Within ML-r²SCAN, MgHg3F8 (Pm-3m) is found to have a mean electron effective mass of 0.41 electron masses.